Estimated by a model fitted to DFT

Within ML-predicted r2SCAN+rVV10, Pm-3m Po(100) on P63/mmc MoSe2(0001) (remark: this method failed a lab check: work of separation) is found to have an ideal work of separation (W$_{sep}$) of 0.44 J/m2.

ZnSb$_2$O$_6$(100) [P4$_2$/mnm]/NaH(100) [Fm$\bar{3}$m] was studied in ML-predicted r2SCAN+rVV10, where its ideal work of separation (W$_{sep}$) equals 0.66 J/m2.

Within ML-predicted r2SCAN+rVV10, Ir(001) bonded to K-terminated KMgF$_3$(001) (cubic perovskite structure) (remark: this method failed a lab check: a work of adhesion's change between two substrates) is found to have a separation work of 0.42 J/m2.

Within ML-predicted r2SCAN+rVV10, PtTe$_2$(0001) [P$\bar{3}$m1]/NiTe$_2$(0001) [P$\bar{3}$m1] is found to have an ideal work of separation (W$_{sep}$) of 0.55 J/m2.

V(110) bonded to MgF$_2$(101) (rutile structure) was studied in ML-predicted r2SCAN+rVV10 (remark: this method failed a lab check: a work of adhesion's change between two substrates), where its separation work equals 0.94 J/m2.

Within ML-predicted r2SCAN+rVV10, Al(110) [Fm$\bar{3}$m]/VN(100) [Fm$\bar{3}$m] is found to have an ideal work of separation (W$_{sep}$) of 1.3 J/m2.

Sc$_2$C(01$\bar{1}$1) [P$\bar{3}$m1]/Hf(0001) [P6$_3$/mmc] was studied in ML-predicted r2SCAN+rVV10, where its ideal work of separation (W$_{sep}$) equals 3.04 J/m2.

Within ML-predicted r2SCAN+rVV10, Nb$_5$N$_6$(0001) [P6$_3$/mcm]/BeO(0001)A [P6$_3$mc] (remark: this method failed a lab check: work of separation) is found to have an ideal work of separation (W$_{sep}$) of 3.66 J/m2.